Machine-learning estimates, not calculations

cubic YbHg(100) on monoclinic SrSiO$_3$(11-1) was studied in ML-r2SCAN+rVV10 (remark: this method failed a lab check: work of separation), where its work of separation equals 1.03 J/m².